| crystal | symmetry | functional | r.m.s. Fermi speed [×10⁵ m/s] |
|---|---|---|---|
| monoclinic Nb4Mn2AlGe4 | C2/m, No. 12 | ML-r²SCAN | 2.2 |
| monoclinic IrPd3Br2 | C2/m, No. 12 | ML-r²SCAN | 2.3 |
| orthorhombic Au3Rh2 | Fdd2, No. 43 | ML-r²SCAN | 3.2 |
| triclinic Ti2Nb6Mo | P-1, No. 2 | ML-r²SCAN | 3.3 |
| orthorhombic Mn6ZnBi | Amm2, No. 38 | ML-r²SCAN | 2.9 |
| tetragonal Ba2CuY3Sn4 | P-4m2, No. 115 | ML-r²SCAN | 3.1 |
| orthorhombic ScTi2P | Cmcm, No. 63 | ML-r2SCAN+rVV10 | 2.5 |
| tetragonal Zr5Ni4Zn | P4/mmm, No. 123 | ML-r²SCAN | 3.5 |
| tetragonal MgTi2Ru3 | P4/mmm, No. 123 | ML-r²SCAN | 5.1 |
| orthorhombic Nd4AlZn10Sn | Cmcm, No. 63 | ML-r²SCAN | 3.4 |
| tetragonal Sr2Zn4Ga3Ni | P-4m2, No. 115 | ML-r²SCAN | 6.4 |
| tetragonal Hf2RuP2 | I4/mmm, No. 139 | ML-r²SCAN | 5.9 |